Q: What does ML-r²SCAN with HSE06 band edges give for the interface between platinum silicide and gallium nitride (10-10) (remark: this method failed a lab check)?
A: The φ<sub>Bn</sub> is 0.78 eV.

Task: estimate the ML-r²SCAN+rVV10 with HSE06 band edges result for the trigonal silicon nitride (10-10)/trigonal silica(10-11) heterointerface, fit 2.
Answer: valence-band offset (Si<sub>3</sub>N<sub>4</sub> minus SiO<sub>2</sub>) 2.36 eV

Task: estimate the ML-r2SCAN meta-GGA result for Tl7Se3S (Cm).
Answer: intraband plasma frequency 1.64 eV

Task: estimate the ML-r²SCAN+rVV10 with HSE06 band edges result for single-layer platinum ditelluride contacted by zirconium silicon selenide (remark: this method failed a lab check).
Answer: φ<sub>Bn</sub> 0.92 eV

Task: estimate the ML-r2SCAN meta-GGA result for a (001) slab of LaYAgZn (P4mm).
Answer: electron work function 3.46 eV

Q: What does ML-HSE06 hybrid DFT give for W2Si3P6Se (P3m1)?
A: The ε<sub>∞</sub> is 10.4.

Task: estimate the ML-r²SCAN+rVV10 result for ScTe<sub>4</sub> (P4/mcc).
Answer: predicted energy band gap 0.00 eV

Task: estimate the ML-r2SCAN meta-GGA result for Mg2FeCu3 (R-3m).
Answer: shear modulus 53 GPa

Task: estimate the ML-r²SCAN+rVV10 result for amorphous Sb31Ba27Zn23Si19 oxide (remark: a learned potential made the glass).
Answer: modulus of elasticity in tension 59 GPa

Q: What does ML-r²SCAN, quasi-harmonic to first order give for CaBiO<sub>3</sub> (Pm-3m)?
A: The r2SCAN-calculated average linear thermal expansivity at T = 300 K is 14.0 ppm/°C.

Q: What does ML-GGA-PBEsol give for MoPt<sub>3</sub> (I4/mmm)?
A: The B<sub>0</sub> is 306 GPa.

Q: What does ML-r2SCAN meta-GGA give for Ca<sub>4</sub>NbN<sub>4</sub> (I4/m)?
A: The bulk resistivity at room temperature is 90 μΩ·cm.